Surrogate-model predictions

Formula, Space group, Case, Method, Remark, Result
monoclinic HfO2, P21/c, Te on O's site next to interstitial H, ML-HSE06, -, E_bind (positive means attraction) for Te_O^{••••} + H_i^{•} ⇌ (Te_O–H_i)^{•••••} -0.42 eV
θ-Al2O3, No. 12, "diffusion of interstitial carbon, q=0", ML-estimated r²SCAN, -, migration barrier 1.55 eV
diamond cubic Si, -, vanadium interstitial complexed with a substitutional bromine dopant, ML-estimated HSE06, shallow levels aren't counted, (+1/0) thermodynamic transition level above the valence band edge 0.7 eV
4H-SiC, -, potassium-phosphorus pair (K_i–P_Si), ML-predicted HSE06, shallow levels aren't counted, (+2/0) thermodynamic transition level above the valence band edge 2.77 eV